Compound & Symmetry & Theory & Optical dielectric constant \\
\hline
KHI2 & R-3m & ML-r2SCAN and r2SCAN+rVV10 & 2.90 \\